Estimates for ideal, clean interfaces

ML-predicted r2SCAN+rVV10 predicts that a rhombohedral Zr3O(0001)/hexagonal LiO(0001) stack (remark: this method failed a lab check: work of separation) has a work of separation of 11.33 J/m².
ML-predicted r2SCAN+rVV10 predicts that a hexagonal Dy(10-10)/hexagonal WN(0001) stack has a work of separation of 4.97 J/m².